The (211) surface of Cu2HgSiTe4 (I-42m) was studied in ML-RPBE, where its ΔE_S (RPBE) equals -0.14 eV.
The (110) face of barium thallium antimonide (BaTl2Sb) (P4mm, No. 99) was studied in ML-DFT (r2SCAN), where its DFT-r2SCAN adsorption energy of atomic hydrogen equals 0.08 eV.
The (011) face of calcium nickel nitride (CaNiN2) (Ibam, No. 72) was studied in ML-RPBE, where its ΔE_O (RPBE) equals 0.16 eV.
Within ML-RPBE, the (11-21) face of Y3Pt2Sn3 intermetallic (P-62m, No. 189) is found to have a ΔE_O (RPBE) of -1.44 eV.
Within ML-RPBE, the (10-11) face of magnesium platinum mercury germanide (Mg3Pt6HgGe2) (P3, No. 143) is found to have a ΔE_Cl (RPBE) of -1.10 eV.
Within ML-RPBE, the (100) face of tantalum palladium silicide (Ta2PdSi2) (Amm2, No. 38) is found to have a ΔE_H (RPBE) of -0.44 eV.
The (10-11) face of thallium palladium sulfide (TlPd2S3) (P-3m1, No. 164) was studied in an ML model of the study of adsorption in HSE06+D4 (starting from r2SCAN+rVV10's structures), where its energy change on sulfur adsorption using the HSE06 hybrid functional with Grimme's D4 dispersion equals 0.22 eV.
Within an ML model of the study of adsorption in HSE06+D4 (starting from r2SCAN's structures), the (02-21) face of aluminum vanadium oxide (Al3VO7) (R3, No. 146) is found to have an adsorption energy E_ads of OH calculated using HSE06 with the D4 dispersion correction of 0.73 eV.
The (114) face of platinum indium germanide (Pt3InGe5) (Imm2, No. 44) was studied in an ML model of the study of adsorption in HSE06+D4 (starting from r2SCAN's structures), where its energy change on hydrogen adsorption using the HSE06 hybrid functional with Grimme's D4 dispersion equals -0.17 eV.
The (100) face of holmium palladium germanide (Ho2Pd2Ge) (P4/mbm, No. 127) was studied in an ML model of the study of adsorption in HSE06+D4 (starting from r2SCAN+rVV10's structures), where its energy change on sulfur adsorption using the HSE06 hybrid functional with Grimme's D4 dispersion equals -2.92 eV.
Within an ML model of the study of adsorption in HSE06 (starting from r2SCAN's structures), a Mo2Sb3P2(011) slab (Amm2, No. 38) is found to have a HSE06 ΔE_ads(O) of 0.02 eV.
The (010) face of Ca8RhZn2 intermetallic (C2/m, No. 12) was studied in ML-RPBE, where its OH adsorption energy (RPBE) equals -2.19 eV.
a NbVGeC(0001) slab (P-3m1, No. 164) was studied in ML-RPBE, where its ΔE_H (RPBE) equals -0.92 eV.
Within ML-DFT (r2SCAN), the (110) face of copper barium oxide (CuBaO2) (I-42d, No. 122) is found to have an adsorption energy of CH3 calculated with the r²SCAN functional of 0.14 eV.
Within ML-RPBE, the (021) face of scandium tantalum nitride (Sc3TaN4) (Cmmm, No. 65) is found to have a NH adsorption energy (RPBE) of 0.18 eV.
Within ML-DFT (r2SCAN), the (110) surface of Nb3AuZn (P213) is found to have a DFT-r2SCAN adsorption energy of atomic oxygen of -2.60 eV.